A fitted model's guesses for real and hypothetical materials (not simulated directly)

rhombohedral PtPd₅Ni₃Al₉Sc₃ (space group R3m, rhombohedral), (101̄1) face by ML-RPBE → DFT (RPBE) adsorption energy for C* 2.50 eV
AlZr(BO3)2 (space group R-3) by ML-r²SCAN+U → bulk modulus K 202 GPa
rhombohedral Ta₁₁AuN₁₂ (space group R32, rhombohedral) by ML-DFT (r2SCAN) → bulk modulus K 337 GPa
amorphous silicon calcium boron oxide (Ca/(Si+Ca+B) = 0.2, B/(Si+Ca+B) = 0.13) by ML-DFT (r2SCAN) (remark: a learned potential made the glass) → static k value 5.59
crystalline V₃Nb/a-HfO₂ interface, with 7 O/nm² at the interface by ML-DFT (r2SCAN) (remark: a learned potential made the glass) → W_sep (unrelaxed) 3.01 J m-2
amorphous yttrium zirconium silicon oxide (Zr/(Y+Zr+Si) = 0.47, Si/(Y+Zr+Si) = 0.05) by ML-r²SCAN with HSE06's shift (remark: a learned potential made the glass; this method failed a lab check) → estimated Tauc gap energy E_T 5.28 eV
HoRh (110) on a Nb₆C₅ (021) substrate by ML-r²SCAN+rVV10 (remark: this method failed a lab check) → work of separation (WoS) 3.03 J m-2
Mn6Cd2PoS10 (space group P-43m) by ML-HSE06+D3 (remark: without LO-TO splitting) → top zone-centre optical mode 335 cm⁻¹
monoclinic LaSb₄Te₁₀WO₅ (space group C2/c, monoclinic) by ML-r²SCANh → estimated VBM–CBM gap 0.50 eV
triclinic In₃Fe₃Si₂ (space group P1̄, triclinic) by ML-DFT (r2SCAN) → ω_p 2.21 eV
U4Ti5N9 (space group I4/mmm) by ML-DFT (PBEsol) → formation energy from the elements -1.59 eV per atom
monoclinic PaAgLi₂S₄ (space group P2/m, monoclinic) by ML-DFT (r2SCAN) → high-frequency dielectric constant ε_∞ (r2SCAN) 7.47
amorphous Fe-Ti-Ga-W (17 at.% Ti, 15 at.% Ga and 14 at.% W, balance Fe) by ML-DFT (r2SCAN) (remark: a learned potential made the glass; the modulus is about 15% above a fully relaxed glass's) → Young's modulus 133 GPa
orthorhombic NiRb₂S₂ (space group Immm, orthorhombic), (010) face by ML-r²SCAN+rVV10 → IP 3.54 eV
CuHg2InS4 (space group I-42m), (110) surface by ML-DFT (r2SCAN) → surface energy γ 0.35 J m-2
amorphous tantalum yttrium silicon oxide (Y/(Ta+Y+Si) = 0.29, Si/(Ta+Y+Si) = 0.27) by an ML model of a learned potential → density 5.54 g/cm³
SrPd4PbO6 (space group P212121) by ML-DFT (r2SCAN) → bulk modulus K 122 GPa
orthorhombic Pd₃Y₂ (space group Cmce, orthorhombic) by ML-DFT (r2SCAN) → bulk modulus K 104 GPa
monoclinic BiPtPd₄ (space group C2/m, monoclinic), (001) face by ML-DFT (r2SCAN) → work function 4.52 eV
ML GeSe supported on Sn (101) by ML-r²SCAN+rVV10 with HSE06 band edges (remark: this method failed a lab check) → Schottky barrier Φ_n 0.93 eV
Al₃Mo/a-SiO₂ interface by ML-DFT (r2SCAN) (remark: a learned potential made the glass) → W_sep (unrelaxed) 0.62 J m-2
triclinic Al₃₁MnO₄₈ (space group P1, triclinic) by ML-DFT (r2SCAN) → shear modulus of elasticity 141 GPa
monoclinic Na₃YB₂O₆ (space group P2₁/c, monoclinic) by ML-r²SCAN+rVV10 → electron effective mass m* 0.56 m_0
monoclinic Cd₂Na₃RbGe₂Te₂Se₆ (space group P2₁/c, monoclinic) by ML-r²SCAN+rVV10 → shear modulus of elasticity 9.2 GPa